La7Pt3 (space group P4/nmm); ML-DFT (LDA); shear modulus μ 15.5 GPa